Crystal	Symmetry	Method	Static dielectric constant ε0
ClMoNd2O7Sc	P4/nmm	ML-r2SCAN	19
ErS6ScSe3	Pnma	ML-r2SCAN and r2SCAN+rVV10	13
Ba2FeO6Y	Fm-3m	ML-r2SCAN+U and HSE06	28
BrPd2Se4Th	P2_1	ML-r2SCAN	18